YGe3N5 in P212121 by ML-r²SCAN shifted to the HSE06 gap => refractive index at 589 nm (along c) 2.30
CdBaO2 in P3121 by ML-r²SCAN+U shifted to the HSE06 gap => refractive index at 589 nm (along c) 2.03
BaRuSbO6 in P312 by ML-r²SCAN shifted to the HSE06 gap => refractive index at 589 nm (along c) 2.06
In(TeO3)F in Pbca by ML-r²SCAN+rVV10 shifted to the HSE06 gap => refractive index at 589 nm (along c) 1.95
Sn2SrF11 in Ima2 by ML-r²SCAN shifted to the HSE06 gap => refractive index at 589 nm (along c) 1.43
NiLa2O4 in P-1 by ML-r²SCAN shifted to the HSE06 gap => refractive index at 589 nm (along c) 2.17
Zn4P2BrCl in I-42m by ML-r²SCAN shifted to the HSE06 gap => refractive index at 589 nm (along c) 2.53
V2Co2BaO8 in I41/acd by ML-r²SCAN+U shifted to the HSE06 gap => refractive index at 589 nm (along c) 2.23
Ga4CO4 in Cmc21 by ML-r²SCAN shifted to the HSE06 gap => refractive index at 589 nm (along c) 1.94
MgCaAsCl in R-3m by ML-r²SCAN+rVV10 shifted to the HSE06 gap => refractive index at 589 nm (along c) 2.39
BiAsO4 in Pmn21 by ML-r²SCAN shifted to the HSE06 gap => refractive index at 589 nm (along c) 2.12
Cr2Nb2YNaO12 in I-4m2 by ML-r²SCAN shifted to the HSE06 gap => refractive index at 589 nm (along c) 2.40
BiIn3ErB5O15 in P-1 by ML-r²SCAN shifted to the HSE06 gap => refractive index at 589 nm (along c) 1.89
AgCaSbO4 in P32 by ML-r²SCAN shifted to the HSE06 gap => refractive index at 589 nm (along c) 1.95
Ag2Ca2Li2XeBr2Cl8 in P-1 by ML-r²SCAN+rVV10 shifted to the HSE06 gap => refractive index at 589 nm (along c) 1.92
CMgNiO4 in Cmcm by ML-r²SCAN shifted to the HSE06 gap => refractive index at 589 nm (along c) 1.79
IrMoLi12Cs2O12 in R3 by ML-r²SCAN shifted to the HSE06 gap => refractive index at 589 nm (along c) 1.98
In3AgAs2Te2 in P-4m2 by ML-r²SCAN+rVV10 shifted to the HSE06 gap => refractive index at 589 nm (along c) 3.55
InCuGa2Se5 in Pnma by ML-r²SCAN shifted to the HSE06 gap => refractive index at 589 nm (along c) 3.10
CaAl2S4 in P-3m1 by ML-r²SCAN+rVV10 shifted to the HSE06 gap => refractive index at 589 nm (along c) 2.29
LaTlO2 in P41 by ML-r²SCAN shifted to the HSE06 gap => refractive index at 589 nm (along c) 2.44
CaBaAg2Br6 in C2/m by ML-r²SCAN+rVV10 shifted to the HSE06 gap => refractive index at 589 nm (along c) 1.92
AgLi4Cl5 in P3m1 by ML-r²SCAN shifted to the HSE06 gap => refractive index at 589 nm (along c) 1.67
MgTi2O10P2 in Fdd2 by ML-r²SCAN shifted to the HSE06 gap => refractive index at 589 nm (along c) 1.93